Provenance: each value below was estimated by a machine-learned model emulating the named method, and none was calculated or measured. Some random noise has been added.

For one Li atom in place of a host Zr atom adjacent to Sb substituting for O in monoclinic ZrO2, the ML-predicted HSE06 binding energy (cost of moving the two defects far apart, all species neutral) is 5.8 eV.
Next is zircon, ZrSiO4 with Au on the Si sublattice sitting right next to the Bi-on-Zr substitution, where ML-predicted HSE06 puts the binding energy (separated minus paired, all defects neutral) at 3.8 eV.
Property: pair stabilization energy (energy saved by combining two neutral defects into a neutral complex); system: the nearest-neighbour configuration of Nb at an interstitial site and one In atom in place of a host Ga atom in GaAs; ML-predicted HSE06 value: about 0.12 eV.
With ML-predicted HSE06, the neutral-state binding energy for vanadium substituting for N immediately neighbouring one Ru atom in an interstitial position in orthorhombic Si2N2O is 2.5 eV.
With exchange and correlation described by ML-predicted HSE06, the binding energy for α-quartz SiO2 containing P occupying one O site and one Au atom in an interstitial position as nearest neighbours (remark: all defects neutral) is 1.8 eV.
This section concerns F occupying one O site immediately neighbouring an extra Hf atom between lattice sites in rutile GeO2, whose binding energy (drop in energy from two distant neutral defects to one neutral pair) in ML-predicted HSE06 is -1.1 eV.
Using ML-predicted HSE06, we find that the binding energy for Ni occupying one Cu site as a nearest neighbour of Te occupying one O site in cuprite Cu2O (remark: all defects neutral) is -0.2 eV.
